Neural-network predictions

ML-HSE06 hybrid DFT gives a Fe-on-Mg substitution in InMg₂AgS₄ (space group I4̄2m, No. 121) (remark: further charges may be stable) a (+/0) charge transition level above the VBM of 0.70 eV. ML-HSE06 hybrid DFT gives an Al-on-Mg substitution in Mg₂Ca₂GeSi (space group P4mm, No. 99) (remark: further charges may be stable) a (+/0) charge transition level above the VBM of 0.45 eV. ML-r2SCAN with HSE06 band edges gives a Ca-on-O substitution in SnK₂O₂ (space group Pbcn, No. 60) (remark: further charges may be stable) a (+/0) charge transition level above the VBM of 1.86 eV. ML-HSE06 hybrid DFT predicts that F on O's site in FeAlO3 (space group Pnma) (remark: further charges may be stable) has a (+/0) charge transition level above the VBM of 3.33 eV.